Surrogate-model predictions for real and hypothetical materials (not simulated directly):

Calculations on Ca2CoCuSn4 (Amm2) with ML-DFT-r2SCAN yield an elastic constant (C44) of 28 GPa. With ML-DFT-r2SCAN, we obtain for PrNiMg (P-62m) an elastic constant (C44) of 33 GPa. With ML-DFT-r2SCAN, we obtain for HfCo2BeB (I4mm, no. 107) an elastic constant (C44) of 135 GPa. Calculations on In4TiSe4S4 (R3m, no. 160) with ML-r2SCAN+rVV10 yield an elastic constant (C44) of 16 GPa.